Machine-learning estimates, not calculations

When a Cu₃Au(110) (Pm3̄m)/HfO₂(011) (Pbca) junction is calculated with ML-r²SCAN+rVV10 (remark: this method failed a lab check: work of separation), the interfacial work of separation is 1.42 J m⁻².
When a NdZn(111) (Pm3̄m)/Nb₄O₅(201) (P4₂/nmc) junction is calculated with ML-r²SCAN+rVV10, the interfacial work of separation is 2.03 J m⁻².
When a MnAs(101̄0) (P6₃/mmc)/SrMoO₄(001) (I4₁/a) junction is calculated with ML-r²SCAN+rVV10 (remark: this method failed a lab check: work of separation), the interfacial work of separation is 0.55 J m⁻².
When a Fe(110) (Im3̄m)/InP(111)A (F4̄3m) junction is calculated with ML-r²SCAN+rVV10 (remark: this method failed a lab check: work of separation), the interfacial work of separation is 2.67 J m⁻².
We ran ML-r²SCAN+rVV10 on a TmAu(110) (Pm3̄m)/AlF₃(101̄4) (R3̄c) junction (remark: this method failed a lab check: work of separation) and found that its interfacial work of separation is 1.45 J m⁻².
We ran ML-r²SCAN+rVV10 on a CuAl(001) (C2/m)/SnTe(100) (Fm3̄m) junction (remark: this method failed a lab check: work of separation) and found that its interfacial work of separation is 1.38 J m⁻².
When K(110)/Ta-terminated aluminium diboride-structured TaB₂(0001) is calculated with ML-r²SCAN+rVV10 (remark: this method has passed no lab check, and failed one on pairs that react), the interfacial work of separation is 0.87 J m⁻².
We ran ML-r²SCAN+rVV10 on a TiRu(111) (Pm3̄m)/HoTl(100) (Pm3̄m) junction and found that its interfacial work of separation is 3.96 J m⁻².